Values estimated by a neural network for real and hypothetical materials (not calculations).

We ran ML-DFT (r2SCAN) on hexagonal lithium silver carbide (LiAgC2) in P-6m2 (at 300 K) and found that its isotope-pure lattice thermal conductivity (LTC) is 11.2 W/m·K.
We ran ML-DFT (r2SCAN) on orthorhombic Y2SiTe5 in Pnma (temperature: 300) and found that its lattice contribution to the thermal conductivity at 300 K (directional average, single isotope per element, r2SCAN + BTE) is 1.24 W/m·K.
When rhombohedral yttrium bismuth sulfide (Y3BiS6) in R-3 (at 300 K) is calculated with ML-r²SCAN+rVV10, the isotope-pure lattice thermal conductivity (LTC) is 3.00 W/m·K.
We ran ML-DFT (r2SCAN) on rhombohedral cesium lanthanum selenide (CsLaSe2) in R-3m and found that its lattice contribution to the thermal conductivity at 300 K (directional average, single isotope per element, r2SCAN + BTE) is 2.38 W/m·K.